Rough figures, taken from calculations and perturbed at random

crystal; symmetry; system; method; remark; result
c-Si; -; defect pair of a substitutional Au impurity and the vanadium interstitial; approximate HSE; -; binding energy (positive if they attract) (Au_Si(-1) + vanadium_i(+1) → Au_Si–vanadium_i(0)) 1.3 eV
alpha-quartz GeO2; P3121; F–vacancy complex (FO–VGe); approximate HSE; "F_O–v_Ge can rearrange into a lower defect; v_Ge can rearrange into a lower defect"; binding energy (positive if they attract) (F_O(+1) + v_Ge(-2) → F_O–v_Ge(-1)) 3.59 eV
4H-SiC; -; Sc–Ti complex (ScSi–TiSi); approximate HSE; -; binding energy (positive if they attract) (Sc_Si(0) + Ti_Si(0) → Sc_Si–Ti_Si(0)) 0.26 eV
wurtzite AlN; P63mc; Ge–H complex (Ge_{Al}–H_{i}); approximate HSE; -; binding energy (positive if they attract) (Fermi level at the valence band's top) -0.51 eV
InGaZnO4; P2/m; Al on Zn's site next to a vacancy of O, an ordered alloy; approximate HSE; -; binding energy (positive if they attract) (Fermi level at the conduction band's bottom) -0.83 eV
β-Si3N4; -; Mg–O complex (MgSi–ON); approximate HSE; "the host may rearrange around Mg_Si–O_N(-3); the host may rearrange around O_N(-1)"; binding energy (positive if they attract) (Mg_Si(-2) + O_N(-1) → Mg_Si–O_N(-3)) -0.57 eV
bixbyite In2O3; Ia-3; Mg on In's site next to N on O's site; approximate HSE; -; binding energy (positive if they attract) (Mg_In(-1) + N_O(+3) → Mg_In–N_O(+2)) 2.3 eV
2H-WS2; -; Nb–O complex (NbW–OS); approximate HSE; -; binding energy (positive if they attract) (Nb_W(-1) + O_S(0) → Nb_W–O_S(-1)) 0.56 eV